Task: estimate the ML-r2SCAN result for AlGeLiN<sub>4</sub>Si in Pc, #7.
Answer: CBM effective mass 0.4 m_0

Task: estimate the ML-r2SCAN result for AlBeGaGeN<sub>4</sub> in Pc, #7.
Answer: CBM effective mass 0.3 m_0

Task: estimate the ML-r2SCAN result for Rb<sub>4</sub>P<sub>2</sub>Se<sub>6</sub>·4H<sub>2</sub>O in Pnnm, #58.
Answer: CBM effective mass 0.6 m_0

Task: estimate the ML-r2SCAN result for LaIn3S6 in P21/m.
Answer: CBM effective mass 0.3 m_0

Q: What does ML-r²SCAN+rVV10 give for AlAs<sub>2</sub>CaNa in Cmc2<sub>1</sub>, #36?
A: The CBM effective mass is 0.4 m_0.

Task: estimate the ML-r²SCAN+rVV10 result for C18H16ClAsO4 in P21.
Answer: CBM effective mass 8 m_0

Q: What does ML-r²SCAN+rVV10 give for Cl<sub>4</sub>MnTl<sub>2</sub> in P-3c1, #165?
A: The CBM effective mass is 0.7 m_0.

Q: What does ML-r2SCAN give for Ba<sub>8</sub>Na<sub>2</sub>O<sub>8</sub>Ra<sub>2</sub>S<sub>6</sub>Te in C2, #5?
A: The CBM effective mass is 0.7 m_0.

Q: What does ML-r²SCAN+U+rVV10 give for CsCu2MnCl8 in P-1?
A: The CBM effective mass is 6 m_0.

Q: What does ML-r²SCAN+rVV10 give for Sr2H30C33Cl2O5 in P-1?
A: The CBM effective mass is 6 m_0.

Task: estimate the ML-r²SCAN+rVV10 result for F<sub>3</sub>H<sub>6</sub>InN<sub>2</sub> in C2/m, #12.
Answer: CBM effective mass 0.5 m_0

Task: estimate the ML-r²SCAN+U result for TaCrO4 in I41md.
Answer: CBM effective mass 1.8 m_0

Q: What does ML-r²SCAN+U give for ZrFe(PO4)2 in P1?
A: The CBM effective mass is 13 m_0.

Task: estimate the ML-r²SCAN+rVV10 result for SSr<sub>3</sub>Te<sub>2</sub> in P-3m1, #164.
Answer: CBM effective mass 0.4 m_0

Q: What does ML-r²SCAN+rVV10 give for AgBaLaS<sub>2</sub>Se in Cmcm, #63?
A: The CBM effective mass is 0.9 m_0.

Q: What does ML-r2SCAN give for Nb<sub>2</sub>O<sub>5</sub> (niobia) in Pbam, #55?
A: The CBM effective mass is 0.8 m_0.

Task: estimate the ML-r²SCAN+rVV10 result for CsNa2Cd3InPb5S11 in Pmmn.
Answer: CBM effective mass 0.3 m_0

Task: estimate the ML-r²SCAN+U result for LiCo2Ni2AgF14 in Cmmm.
Answer: CBM effective mass 5 m_0

Task: estimate the ML-r²SCAN+U result for Cl<sub>9</sub>MgNi<sub>2</sub>Tl<sub>3</sub> in P-3m1, #164.
Answer: CBM effective mass 3 m_0

Q: What does ML-r²SCAN+rVV10 give for Cd(CH<sub>4</sub>As<sub>2</sub>Se)<sub>2</sub>(SeCAs)<sub>2</sub> in P-1, #2?
A: The CBM effective mass is 1.1 m_0.

Q: What does ML-r²SCAN+U give for MgO<sub>51</sub>Si<sub>21</sub>V<sub>5</sub> in Pm, #6?
A: The CBM effective mass is 24 m_0.

Q: What does ML-r2SCAN give for O<sub>13</sub>RaZr<sub>6</sub> in P-1, #2?
A: The CBM effective mass is 4 m_0.

Task: estimate the ML-r2SCAN result for GeIn<sub>3</sub>O<sub>10</sub>RhSr<sub>2</sub> in C2/c, #15.
Answer: CBM effective mass 0.4 m_0

Q: What does ML-r²SCAN+rVV10 give for C<sub>4</sub>H<sub>4</sub>Nb<sub>2</sub>Br<sub>2</sub>O<sub>6</sub> in P1, #1?
A: The CBM effective mass is 4 m_0.